Machine-learning estimates, not calculations

{"formula": "Fm-3m Ag(111) on Im-3m Nb(100)", "xc": "ML-estimated r²SCAN+rVV10", "separation work [J m⁻²]": 2.65}